Estimates, from a fitted model

Columns: ML-estimated band gap [eV]; ML-estimated bulk modulus B [GPa]
V0.05TeW0.95Se 0.80, 45
Ca₀.₇₅Ba₀.₂₅Sb₂O₆ 3.99, 100
CaNiSeO 1.08, 60
CsHf₁.₁₇W₀.₈₃O₆ 3.52, 100
LiTb₀.₉₂Dy₀.₀₈O₂ 5.57, 110
LiNb3Te4O12 2.93, 59
NaIn5Te8 (Fd-3m) 1.09, 29
AlAs₀.₉₈Sb₀.₀₂ 2.09, 74